However they are worded, all statements below give machine-learned estimates of the named method's results, not calculations or measurements. Some random noise has been added.

The estimated r2SCAN data give the segregation energy (final minus initial energy as the dopant leaves the semiconductor interior for the best interface site) for the Cl interstitial sitting between the amorphous Ga2O3 film and the Si(001) surface (remark: an idealized interface; a learned potential made the glass) as about -2.8 eV.
For the relaxed separation work (lower of the values for leaving the impurity on the film or on the substrate) for Au(001) deposited over N at a dose of 9.3e14 cm^-2 on ReB2(10-10) (rhenium diboride structure) (remark: this method has passed no lab check, and failed one on pairs that react), the estimated r2SCAN+rVV10 value is about 1.0 J/m2.
System: C (Fd-3m) containing the vanadium-on-C substitution and the B interstitial as nearest neighbours; functional: estimated HSE06; pair dissociation energy (energy needed to split the neutral pair into isolated neutral defects): 3.05 eV.
Turning to Sn on the Si sublattice at the plane of contact between amorphous Al0.7Ca0.3O1.35 and SiGe3(001) (remark: an idealized interface; a learned potential made the glass), the estimated r2SCAN best-site segregation energy amounts to -0.7 eV.
The estimated HSE06 data give the binding energy (drop in energy from two distant neutral defects to one neutral pair) for C on the N sublattice and Au occupying one Al site on neighbouring sites in wurtzite AlN as 2.30 eV.
The short answer is that the estimated r2SCAN relaxed work of separation for an overlayer of Cd(0001) on polar orthorhombic hafnia-type ZrO2(100) with an amount of F equivalent to 0.45 ML at the buried interface (remark: not checked against measurements) is 1.2 J/m².
Note that the estimated r2SCAN+rVV10 impurity-modified work of separation for the Cu(111)/YTaO4(010) (M′-fergusonite structure) stack with Mn at a dose of 1.0e15 cm^-2 between the layers (remark: this method failed a lab check: a work of adhesion's change between two substrates) is 1.29 J/m2.
The short answer is that the estimated HSE06 complex binding energy (sum of the two neutral formation energies minus that of the neutral pair) for the Zr interstitial taken up by a vacant O site in hexagonal La2O3 is 0.8 eV.
Next is the Zr/Ge(111) heterointerface hosting an extra Mo atom between lattice sites (remark: an idealized interface), where estimated r2SCAN puts the interface segregation energy (lowest-energy interface site minus semiconductor bulk site) at -3.3 eV.
We report the estimated HSE06 binding energy (separated minus paired, all defects neutral) for a complex of one Zn atom adsorbed on the sheet and a single Mn adatom at nearest-neighbour separation in monolayer WS2 as 1.9 eV.
For a system consisting of Be substituting for In directly beside a single Cr interstitial in bixbyite In2O3, the estimated HSE06 pair binding energy (neutral charge states, negative if unbound) is 4.5 eV.
Method: estimated r2SCAN+rVV10; property: work of separation (relaxed, with the impurity staying on whichever surface gives the lower energy); structure: Ba(110) on TiC(110) (rock salt structure) with 9.5e14 N atoms per square centimetre where the two meet (remark: this method has passed no lab check, and failed one on pairs that react); value: 2.57 J/m².
Question: For substitutional As on the N site directly beside H on the N sublattice in BN (F-43m) (remark: all defects neutral), what is the defect-pair binding energy in estimated HSE06? Answer: 1.5 eV.
Within estimated HSE06, the neutral-state binding energy for the Ni_Si substitutional defect and Ba at a site normally held by Si in adjacent positions in the Si (Fd-3m) lattice comes to 1.84 eV.
With estimated r2SCAN+rVV10, the relaxed work of separation (impurity left on the energetically preferred surface) for Nb(110)/Pb-ended tetragonal perovskite-type PbTiO3(100) with 1.2e15 F atoms per square centimetre between film and substrate (remark: this method failed a lab check: a work of adhesion's change between two substrates) is 0.3 J/m².
Modelling InP containing Cr at an interstitial site and the Cu_i defect as nearest neighbours with estimated HSE06, one finds that the pair binding strength (energy by which the neutral pair lies below its separate neutral constituents) is 0.6 eV.
The entry for the Be_Si substitutional defect where ZrIr3 meets Si(111) (remark: an idealized interface) records the estimated r2SCAN interface segregation energy (lowest-energy interface site minus semiconductor bulk site) as -1.26 eV.
For the Bi-on-Ge substitution at the interface of FeGe on Ge(001) (remark: an idealized interface), we find the estimated r2SCAN segregation energy per dopant atom to be -1.3 eV.
